Values estimated by a neural network for known or invented materials (not simulated directly).

compound  space group  system  functional  remark  result
Hg0.25Mg0.75S0.5625Te0.4375/Al0.9375Ga0.0625As0.0625Sb0.9375 interface, coherently strained to (110)-oriented InAs  -  -  ML-HSE06 + SOC  this method failed a lab check  electron barrier from the first layer into the second 0.8 eV
diamond(100) contacted by SrSi  -  -  ML-r2SCAN with HSE06 band edges  this method failed a lab check  electron barrier 4.1 eV
HfGe2O6  #8  (010)-oriented surface, from the bulk band edges  ML-r2SCAN  -  ionization potential 8.3 eV
SrIr3Si2  #191  (30-31)-oriented surface  ML-r2SCAN  -  work function 4.0 eV
MgCa3Hf4O12  #146  -  ML-r2SCAN  -  shear modulus 83 GPa
CaHfO3/CaSnO3 interface, coherently strained to (001)-oriented SrTiO3  -  -  an ML model of a dielectric-dependent hybrid + SOC  this method failed a lab check  hole barrier from the first layer into the second 0.4 eV
cubic SrSe(100)/cubic RbI(100) heterointerface  -  -  ML-r2SCAN+rVV10 with HSE06 band edges  -  valence offset (film less substrate) 1.3 eV
a-SiO2/(Ce,P)Ox/a-HfO2 (Ce:P = 75:25 in the interlayer)  -  -  ML-r2SCAN  a learned potential made the glass; this method failed a lab check; the HfO2 is largely crystalline  threshold shift -0.56 V
Ir5SnSi  #123  (001)-oriented surface  ML-r2SCAN  -  adsorption energy of O by r2SCAN 0.3 eV
KNa3PbO4  #2  -  ML-r2SCAN  -  electronic permittivity 3.2
melt-quenched amorphous aluminum-arsenic-selenium (11 at.% Al, 15 at.% As and 74 at.% Se)  -  -  ML-r2SCAN+rVV10  a learned potential made the glass  formation energy -0.2 eV/atom
melt-quenched amorphous lanthanum-antimony-selenium (14 at.% La, 28 at.% Sb and 58 at.% Se)  -  -  ML-r2SCAN  a learned potential made the glass  static dielectric constant 29